Estimates, from a fitted model

# ML-estimated highest phonon frequency [THz]; ML-estimated Debye temperature [K]
Ti6Ge3Te3Mo14Au3 | 9.8, 306
GdZn3P3 | 10, 346
Tb6YGa3B4O21 | 34, 500
RbBaC3O3F3 | 46, 238
NaMg3Pd3F19 | 19, 363
Ag2CdSnTe4 | 5.5, 156
Bi2Se1.7Te1.3 | 4.7, 173
Cs2TaBr6 (Fm-3m) | 6.4, 102